## K2IrO5 (space group Pnma, #62), neutral vacant iridium site, Ir-rich
ML-DFT (r2SCAN) results
energy of formation: 5.34 eV

## Na2MgI4 (space group Pnma, #62), neutral vacant magnesium site, Mg-rich
ML-DFT (r2SCAN) results
energy of formation: 4.93 eV

## FeAlSi4O11 (space group P1, #1), neutral vacant oxygen site, O-rich
ML-r2SCAN+U results
energy of formation: 4.60 eV

## TbPd3O4 (space group Pm-3n, #223), neutral vacant oxygen site, O-rich
ML-DFT (r2SCAN) results
energy of formation: 2.88 eV

## Ag2SO4 (space group I-42m), neutral Ag vacancy, Ag-rich
ML-DFT (r2SCAN) results
energy of formation: 0.63 eV

## antiperovskite Co3GaN, neutral vacant nitrogen site, N-rich
ML-DFT (r2SCAN) results
energy of formation: 0.48 eV

## LiAgGa2Te4 (space group I-4, #82), neutral vacant silver site, Ag-rich
ML-r2SCAN+rVV10 results
energy of formation: 0.73 eV

## CuIn3Se5 (space group C222, #21), neutral vacant copper site, Cu-rich
ML-r2SCAN+rVV10 results
energy of formation: 0.57 eV

## V6Ni2Te3IrO16 (space group P42/ncm, #138), neutral vacant oxygen site, O-rich
ML-DFT (r2SCAN) results
energy of formation: 3.85 eV

## yttrium orthoaluminate (YAlO3) (space group Pna21, #33), neutral vacant oxygen site, O-rich
ML-DFT (r2SCAN) results
energy of formation: 6.72 eV

## copper indium telluride (CuInTe2) (space group I-42d, #122), neutral vacant tellurium site, Te-rich
ML-DFT (r2SCAN) results
energy of formation: 2.28 eV

## CaCu7O12 (space group Im-3, #204), neutral vacant oxygen site, O-rich
ML-r2SCAN+U results
energy of formation: 0.49 eV

## LaOsSi (space group P4/nmm, #129), neutral vacant osmium site, Os-rich
ML-DFT (r2SCAN) results
energy of formation: 1.84 eV

## NaCaMgAlS4 (space group Pc, #7), neutral vacant aluminum site, Al-rich
ML-DFT (r2SCAN) results
energy of formation: 6.34 eV

## NaMn3V4O12 (space group C2/m), neutral Mn vacancy, Mn-rich
ML-r2SCAN+U results
energy of formation: 3.29 eV

## Y3Fe2In3O12 (space group Ia-3d, #230), neutral vacant oxygen site, O-rich
ML-DFT (r2SCAN) results
energy of formation: 4.02 eV